Estimates, from a fitted model

For each compound: ML-estimated Debye temperature [K]; ML-estimated Young's modulus [GPa]
NH4In(SeO4)2, 280 38.3
BaCr2Sb2, 220 61
TaPPt, 300 226
ZnCu3Ru4O12, 480 192
Al2IrPd5, 320 198
VPd2Sn [#225], 200 99
TaTeSe, 170 61
NaCl0.99Br0.01, 310 35.0
YAs2Au [#129], 240 97
Ca2RbSe [Cmme], 170 20.2
Sn0.75Ti3In0.25, 340 127
BaNi2S3, 280 66
N2PtSb [#216], 340 185
MnAuAs, 190 64
Ti0.95Ni0.05, 330 86
CeNbTiVZr, 200 73